Estimates for ideal, clean interfaces

{"formula": "trigonal Te (10-10)/orthorhombic PdSe2 (001)", "xc": "ML-r2SCAN+rVV10", "ideal work of separation [J/m^2]": 0.38}
{"formula": "orthorhombic CrB4 (101)/cubic HoMg (110)", "xc": "ML-r2SCAN+rVV10", "ideal work of separation [J/m^2]": 3.3}
{"formula": "cubic Ta (100)/hexagonal Zr (10-10)", "xc": "ML-r2SCAN+rVV10", "ideal work of separation [J/m^2]": 4.12}
{"formula": "tetragonal Co2B (101)/cubic Au (111)", "xc": "ML-r2SCAN+rVV10", "ideal work of separation [J/m^2]": 2.99}